{"formula": "hexagonal SrIn₂P₂(0001)/hexagonal MoTe₂(0001)", "xc": "ML-r2SCAN+rVV10 with HSE06 band edges", "conduction offset (film less substrate) [eV]": 0.5}
{"formula": "orthorhombic LaScO₃(100)/rhombohedral MgAl₂Se₄(0001), lattice match 2", "xc": "ML-r2SCAN+rVV10 with HSE06 band edges", "conduction offset (film less substrate) [eV]": 2.6}
{"formula": "cubic K₂O(111)/cubic Rb₂SnCl₆(100)", "xc": "ML-r2SCAN+rVV10 with HSE06 band edges", "conduction offset (film less substrate) [eV]": 2.1}
{"formula": "cubic GeTe(111)/tetragonal ScPO₄(100)", "xc": "ML-r2SCAN+rVV10 with HSE06 band edges", "conduction offset (film less substrate) [eV]": -1.7}